Rough figures, taken from calculations and perturbed at random.

Approximate r2SCAN predicts the segregation energy (from the interior of In0.5Ga0.5As) for substitutional Mn on the Al, Ga or In site at the In0.5Al0.5As/In0.5Ga0.5As(001) heterointerface (1.44×10¹⁴ per cm²) to be 0.0 eV.
For the segregation energy (from the interior of GaAs) of Bi replacing As at the interface between Al0.5Ga0.5As and the GaAs(001) substrate (1.56×10¹⁴ per cm²), approximate r2SCAN yields 0.00 eV.
The approximate r²SCAN+rVV10 with HSE06 band edges number for the hole barrier of PaAs(100) (Fm-3m)/LaBr3(10-11) (P63/m) (remark: this method failed a lab check: a barrier's change between two metals on one substrate) is about 3.74 eV.
As for CuAlTe2(001) (I-42d) deposited on Li3TaO4(001) (C2/c), the conduction offset (film less substrate) with approximate r²SCAN+rVV10 with HSE06 band edges comes out at about -2.54 eV.
At the approximate HSE06 level, the binding energy (positive if they attract) (Fermi level at mid-gap) for Ca on Ga's site next to Zn on Ga's site in beta-Ga2O3 (C2/m) is about 0.02 eV.
Density functional theory with approximate HSE06 puts the transition level below conduction band (+2/+1) for a defect pair of a vacant oxygen site and a carbon dopant on an oxygen site in alpha-aluminium oxide (R-3c) at 5.7 eV.
For In(110) (I4/mmm)/LaAlO3(100) (Pm-3m) (remark: this method failed a lab check: a barrier's change between two metals on one substrate), the electron barrier at the approximate r²SCAN+rVV10 with HSE06 band edges level of theory is about 1.18 eV.
For WSe2/MoSeS bilayer, the electron barrier from the lower sheet into the upper at the approximate r²SCAN+rVV10 with HSE06 band edges level of theory is 0.69 eV.
At the approximate r2SCAN level, the binding energy (positive if they attract) (S_O(+2) + Li_i(+1) → S_O–Li_i(+3)) for a defect pair of interstitial lithium and a sulfur dopant on an oxygen site in β-gallia is -0.6 eV.
The binding energy (positive if they attract) (between neutral defects) obtained with approximate HSE06 for Mg on Al's site next to Mg on Al's site in alpha-Al2O3 (R-3c) is 0.20 eV.
If approximate r2SCAN is used for copper hopping between interstitial positions in diamond-cubic elemental silicon (q = 0, unpaired electrons: 1) (remark: At the lowest form or the saddle a carrier is only weakly bound, and spreads over much of the supercell), the resulting migration barrier (in all three dimensions) is 0.35 eV.
The hole barrier obtained with approximate r²SCAN with HSE06 band edges for SiO2 covered by NbZr (remark: a learned potential made the glass; doubtful) is about 5.4 eV.
Estimated binding energy (positive if they attract) (between neutral defects) for a defect pair of a lithium dopant on a gallium site and an iron dopant on a gallium site in wurtzite gallium mononitride (P63mc) (approximate HSE06): about 0.06 eV.
In the case of a defect pair of a tin dopant on a silicon site and a hafnium dopant on a silicon site in alpha-quartz silicon(IV) oxide (remark: the host may rearrange around Hf_Si–Sn_Si(-1)), the transition level above valence band (0/-1) from approximate HSE06 is about 6.00 eV.
Based on approximate r²SCAN+rVV10 with HSE06 band edges, the electron barrier for Re(0001) on top of Hf-terminated orthorhombic perovskite-type SrHfO3(010) is estimated at 2.71 eV.
The approximate r2SCAN data give the unrelaxed work of separation for ZrO2 covered by crystalline Tc, with 2 O/nm² at the interface (remark: a learned potential made the glass) as 3.08 J/m².
In the case of Zn(0001) (P63/mmc)/WC(10-11) (P-6m2), the work of separation from approximate r²SCAN+rVV10 is 2.15 J/m².
